These calculated values have been blurred a little, so none is exact.

In the approximate hybrid DFT (HSE06) description of C in place of As at the interface of Al0.5Ga0.5As on GaAs(001) (1.56×10¹⁴ per cm²), the interfacial segregation energy relative to bulk GaAs is about -0.18 eV.
Our approximate DFT (r2SCAN) estimate of the interfacial segregation energy relative to bulk GaN for As in place of N at the interface of Al0.25Ga0.75N on GaN(0001) (2.85×10¹⁴ per cm²) is about 0.02 eV.
Turning to Cd in place of Al, Ga or In at the interface of In0.5Al0.5As on In0.5Ga0.5As(001) (1.44×10¹⁴ per cm²), the approximate hybrid DFT (HSE06) interfacial segregation energy relative to bulk In0.5Al0.5As amounts to -0.15 eV.
Density functional theory with approximate DFT (r2SCAN) puts the interfacial segregation energy relative to bulk Si0.75Ge0.25 for F as an interstitial at the interface of Si0.75Ge0.25 on Si(110) (1.19×10¹⁴ per cm²) (remark: the alloy is an ordered stand-in) at about 0.04 eV.
Next is an interstitial fluorine atom at the interface of In0.5Ga0.5As grown on (001)-oriented InP (at a coverage of 1.43 × 10¹⁴ atoms cm⁻²), where approximate DFT (r2SCAN) puts the interfacial segregation energy relative to bulk InP at about -0.19 eV.
The short answer is that the approximate DFT (r2SCAN) interfacial segregation energy relative to bulk In0.25Ga0.75As for Si_Ga or Si_In at the In0.25Ga0.75As/GaAs(001) interface (at a coverage of 1.56 × 10¹⁴ atoms cm⁻²) is about 0.10 eV.
Question: For the Ge/Si0.25Ge0.75(001) heterojunction with an interfacial Ge or Si atom replaced by Se (at a coverage of 1.59 × 10¹⁴ atoms cm⁻²) (remark: the alloy is an ordered stand-in), what is the interfacial segregation energy relative to bulk Si0.25Ge0.75 in approximate hybrid DFT (HSE06)? Answer: -0.10 eV.
Based on approximate hybrid DFT (HSE06), the dopant segregation energy (interface minus Si bulk) for interstitial Li at the Si0.5Ge0.5/Si(001) interface (at a coverage of 1.69 × 10¹⁴ atoms cm⁻²) (remark: the alloy is an ordered stand-in) is estimated at about -0.08 eV.
If approximate hybrid DFT (HSE06) is used for Li as an interstitial at the interface of Si0.5Ge0.5 on Si(001) (1.69×10¹⁴ per cm²) (remark: the alloy is an ordered stand-in), the resulting interfacial segregation energy relative to bulk Si0.5Ge0.5 is -0.02 eV.
